# ML estimates for real and hypothetical materials (not calculations)

Task: estimate the ML-r²SCAN result for Rb2Li6Lu2Ge3F26(101) (space group P42/mnm, #136) (from the bulk band edges).
Answer: E_vac − E_VBM 8.84 eV

Task: estimate the ML-HSE result for CdAl31As31Po(11-20) (space group R3m, #160) (from the bulk band edges).
Answer: E_vac − E_VBM 5.50 eV

Task: estimate the ML-HSE result for the (0001) surface of Sc2WO6 (space group P-31m) (from the bulk band edges).
Answer: E_vac − E_VBM 9.22 eV

Q: What does ML-r2SCAN+rVV10 give for Zr2PI4Cl5(401) (space group C2/m, #12) (from the bulk band edges)?
A: The E_vac − E_VBM is 6.09 eV.